- tetragonal TaMoN(001) on a tetragonal Nb5Se4(110) substrate: ML-r2SCAN+rVV10 (remark: this method failed a lab check) work of separation W_sep 1.30 J/m2